tetragonal ZrAuGa2 (P4/mmm, no. 123); ML-r2SCAN meta-GGA; mean sound speed 2.59 km/s